Estimates, from a fitted model

For each compound: ML-estimated atomic volume Ω [Å³ per atom]; ML-estimated Young's modulus [GPa]; ML-estimated enthalpy of formation ΔH_f [eV/atom]
BaCa$_2$Ge$_3$O$_9$, 14.16 112 -2.64
Ba$_3$Cs$_2$S$_4$, 35.5 38.1 -2.01
Na6SrCo2As4, 23.2 44.2 -0.54
Ga1.3Fe0.7O3, 10.39 223 -2.04
PrSnSi, 24.3 92 -0.67
Nb$_{0.02}$Ti$_{0.98}$Se$_2$, 21.7 55 -1.21
PNaHgO$_4$, 12.79 73 -1.98
Tl2Hg2GeSe5, 27.4 30.6 -0.32
BiSrBrS$_2$, 27.5 46.6 -1.37
PtCoEr$_2$Ba$_2$O$_8$, 13.75 155 -2.71
CsTb$_{0.97}$Eu$_{0.03}$P$_4$O$_{12}$, 14.68 64 -2.79
Al2Ni, 14.57 145 -0.47
BaSrP2H2O8, 12.45 77 -2.72
NiDyPSe$_2$O$_8$, 12.97 106 -1.97
PrLiS$_2$Cl$_8$, 25.9 21.4 -1.36
CoAs2F6, 14.72 35.0 -1.97
TiAlP, 15.25 201 -0.94
Pt$_2$YK$_3$I$_{13}$, 39.7 14.3 -0.93
CuNi2Br2O2, 16.06 56 -0.93
CoHfCl$_6$, 24.7 26.1 -1.70
LaNa$_2$CsO$_3$, 18.44 64 -2.32
K$_3$BAs$_2$O$_8$, 15.00 51 -2.05
FeBrO, 18.41 47.4 -1.25
Y$_2$SrS$_4$, 24.1 84 -2.44
V$_3$Ba$_2$HS$_9$, 21.6 42.2 -1.31
FeSb$_2$Te$_2$BrCl$_4$ [#15], 28.9 24.9 -0.67
SnGaBaH, 24.2 75 -0.54
AlHfCsTe$_3$O$_{13}$, 14.34 119 -1.98
Cu3H18C6S3N4O9, 10.02 28.4 -0.57
SmPPt$_3$, 17.38 155 -1.05
DyCuGe2, 18.15 122 -0.61
Se$_2$I$_7$N$_2$F$_5$, 28.2 13.8 -0.51